Surrogate-model predictions

R3m BaTiO3(11-20) on P-4m2 AlGaAs2(112) [zincblende (110)]
functional: ML-predicted r²SCAN+rVV10
work of separation per unit area: 1.41 J/m²

Ti3SiC2(0001)/6H SiC(0001)B
functional: ML-predicted r²SCAN+rVV10
remark: this method failed a lab check: work of separation
work of separation per unit area: 6.31 J/m²

NdB3O6(10-1)/ZnSe(100)
functional: ML-predicted r²SCAN+rVV10
work of separation per unit area: 0.44 J/m²

Fm-3m TiN(100) on Fm-3m ZrC(100)
functional: ML-predicted r²SCAN+rVV10
work of separation per unit area: 1.4 J/m²

ErMg(100)/hexagonal Si3N4(10-10)
functional: ML-predicted r²SCAN+rVV10
remark: this method failed a lab check: work of separation
work of separation per unit area: 3.53 J/m²

P63/mmc Hf(0001) on I4/mcm Zr2Si(211)
functional: ML-predicted r²SCAN+rVV10
work of separation per unit area: 3.67 J/m²

Ir(100)/hexagonal Co(10-10)
functional: ML-predicted r²SCAN+rVV10
work of separation per unit area: 4.81 J/m²

F-43m GaP(111)B on P-3m1 CaMg2Sb2(0001)
functional: ML-predicted r²SCAN+rVV10
work of separation per unit area: 1.39 J/m²